ML-r2SCAN meta-GGA gives monoclinic NpMg5N5 (space group C2/m) an average electron effective mass of 2.9 mₑ. ML-r2SCAN+U predicts that monoclinic Co4ErGdBa2O11 (space group P2) has a formation energy of -2.34 eV/atom. ML-HSE06 hybrid DFT predicts that CaMg3SiN4 (space group I41/a) has an estimated band gap Eg of 3.68 eV. ML-r2SCAN meta-GGA gives the tetragonal MnRaSbF(110) surface (space group P4/nmm) (from the bulk band edges) a VBM depth below vacuum of 3.51 eV. ML-r2SCAN+rVV10 predicts that Na2TiCl6 (space group Fm-3m) (remark: without LO-TO splitting) has an ω_max(Γ) of 360 cm^-1. ML-RPBE gives the (110) surface of BaIrGa3 (space group Ima2) an E_ads(C) from RPBE of 2.91 eV. ML-r2SCAN meta-GGA predicts that tetragonal SnGaZn5 (space group P4/mmm) has an estimated band gap Eg of 0.00 eV. ML-r2SCAN+rVV10 gives C22H32N4O4 (space group P-1) an average electron effective mass of 6.3 mₑ. ML-r2SCANh gives monoclinic Zn2Ti3Hf11Sr12O42 (space group Pc) a formation energy of -3.49 eV/atom. ML-r2SCAN meta-GGA predicts that the trigonal RuSnCuIn(0001) surface (space group P-3m1) has a work function Φ of 4.45 eV. ML-r2SCAN meta-GGA predicts that the orthorhombic IrSc2O5(011) surface (space group Pnnm) has a surface energy of 1.22 J/m^2. ML-r2SCAN with hybrid band edges predicts that amorphous Zr0.7Ti0.3O1.71P0.19 on top of 4H-SiC (remark: a learned potential made the glass; this method failed a lab check) has an electron injection barrier of 0.05 eV. ML-r2SCAN+rVV10 gives a two-layer PdTeSe slab (remark: this method failed a lab check) an energy per unit area required to separate the layers of 0.597 J/m^2. ML-r2SCAN+rVV10 gives ZnAl2O4(111) (Fd-3m) with a CdS(10-10) (P6_3mc) overlayer, fit 2 (remark: this method failed a lab check) a work per unit area to separate the interface into two free surfaces of 1.77 J/m^2. ML-r2SCAN meta-GGA gives tetragonal SnMoTi (space group I4/mmm) a resistivity ρ at 300 K of 39.8 μΩ cm. ML-HSE06 + SOC predicts that Si0.09375Ge0.90625/AlAs0.75Sb0.25 on Si0.9375Sn0.0625(001) (remark: this method failed a lab check) has a hole barrier from the first layer into the second layer of 0.66 eV. ML-r2SCAN+rVV10 gives rhombohedral magnesium indium selenide (space group R-3m) a bulk modulus B0 of 34.6 GPa. ML-DD-RSH-CAM predicts that a missing beryllium atom (v_{Be}) in trigonal NbBe11LiO13 (space group P3m1) (remark: further charges may be stable) has an E(0/-) - E_VBM of 1.09 eV. ML-HSE06 + SOC gives the interface of InAs0.375P0.625 with MgS0.4375Te0.5625 grown on GaSb(001) (remark: this method failed a lab check) a hole barrier from the first layer into the second layer of 0.73 eV. ML-HSE06 hybrid DFT predicts that the triclinic MoSrF6(01-1) surface (space group P-1) (from the bulk band edges) has a VBM depth below vacuum of 7.52 eV. ML-r2SCAN meta-GGA predicts that the (10-11) surface of Na2YbCe2Se5 (space group R3) has a work function Φ of 3.19 eV. ML-r2SCAN+rVV10 predicts that the monoclinic Mn3Co(001) surface (space group P2_1/c) has a work function Φ of 4.36 eV. ML-r2SCAN meta-GGA gives the tetragonal InScCo2(101) surface (space group I4/mmm) a work function Φ of 3.57 eV. ML-r2SCAN meta-GGA predicts that a neutral missing platinum atom (v_{Pt}) in orthorhombic PtYCa (space group Pnma) (Pt-rich chemical potentials) has an E_form of 3.46 eV.